Estimates, from a fitted model

Columns: ML-estimated mean atomic volume [Å^3]; ML-estimated Debye temperature [kelvin]; ML-estimated formation enthalpy [eV/atom]; ML-estimated melting temperature T_m [K]
AgGaSeO (P4/nmm, tetragonal) 17.8 220 -0.96 1182
Sr2MnO2Ca0.05Cu1.45Se2 (I4/mmm, tetragonal) 17.5 250 -1.88 1490
Cs2SrSb2O7 17.2 320 -2.10 1396
Mn0.8Zn0.2WO4 11.6 370 -2.22 1474
CuH5Tl6SO 19.2 130 -0.11 511
NaZr6Ga9C13 13.0 490 -0.37 1870
YbPdRh2 16.1 260 -0.56 1789
RbDyH2C2SO9 12.8 310 -1.94 863
CaS2F12 14.8 190 -2.27 263
Nd0.64Er0.36InO3 13.8 410 -2.85 2158
CaCrAg2O5 14.0 280 -1.61 1098
Ca2NiGe2S6O 21 300 -1.26 1279
NaPd2 17.4 270 -0.19 1303
Rb2NiCr2Se8 26 180 -0.71 985
NaLi2VO4 (Pmn21, orthorhombic) 11.6 510 -2.45 1174
Rb7Zn12Sb12 29 190 -0.36 993
Pr3V2S2N5 15.6 380 -1.57 1800
La3Ni4In13 22 240 -0.44 1166
RbNdPdO3 16.2 340 -2.19 1724
LaNi0.8Ti0.2O3 11.7 430 -2.80 1896
Cd7Ga2S6F8 (C2/m) 17.5 260 -1.64 1225
LiNbNiO4 10.6 520 -2.35 1738
Ba0.96Zn0.04ClF 23 250 -3.60 1238
C3O2H6Cl2HgI2N2 16.6 160 -0.41 474
Na2SnWO6 11.8 460 -2.15 1593
Li7Zr6ClO3 14.8 430 -1.45 1503
K3Zr4Cu2F23 14.5 300 -3.46 1032
Cr2CuTe2S2O14 12.8 370 -1.56 1142
Nb10S40I3 24 210 -0.68 892
Rb2LiCoC6N6 17.5 260 -0.20 690
AgPTeO5 13.5 290 -1.57 936
SiBr2O6F2 14.7 270 -0.98 439